# Learned estimates of DFT results for known or invented materials

Compound, Symmetry, Case, Theory, Remark, (+/0) CTL above the VBM [eV]
orthorhombic NbZn2LaN4, Pmn21, Zr incorporated on the La sublattice, ML-DD-RSH-CAM, further charges may be stable, 3.09
trigonal zirconyl nitrate, P-31c, O vacancy, ML-DD-RSH-CAM, further charges may be stable, 3.35
orthorhombic GaErS2, Pnma, Si incorporated on the Ga sublattice, ML-hybrid DFT (HSE06), further charges may be stable; 4f levels left out, 1.63
cubic calcium nitride fluoride, Fd-3m, La incorporated on the Ca sublattice, ML-r2SCAN with HSE06 band edges, further charges may be stable, 2.22